Machine-learning estimates, not calculations

cubic Co$_2$MnSi (110) on top of double perovskite Ca$_3$WO$_6$ (010) | ML-r2SCAN+rVV10 (remark: this method failed a lab check: work of separation) | work of separation: 1.43 J m⁻²
Nb$_2$O$_5$ (111) (B-type pentoxide structure) with a Be (0001) overlayer | ML-r2SCAN+rVV10 (remark: this method failed a lab check: a work of adhesion's change between two substrates) | work of separation: 1.34 J m⁻²
tetragonal Sn (101) on top of cubic TbHg (111) | ML-r2SCAN+rVV10 | work of separation: 2.15 J m⁻²
fcc Pt (110) on top of cubic KMgF$_3$ (110) | ML-r2SCAN+rVV10 (remark: this method failed a lab check: work of separation) | work of separation: 0.74 J m⁻²